ML estimates (not calculations).

ML-r2SCAN+rVV10 run on C11H14CuN4O7 (P-1) finished: formation energy = -0.44 eV per atom
ML-r2SCAN+rVV10 run on AtCdO2Pr (P21/m) finished: mean electron effective mass = 0.30 electron masses
ML-r2SCAN+U run on Ag9MnO40SbV12 (Fmmm) finished: predicted band gap = 0.00 eV
ML-r2SCAN with HSE06 band edges run on Ca5Au2 on 6H-SiC(000-1) (remark: this method failed a lab check) finished: electron barrier = 1.94 eV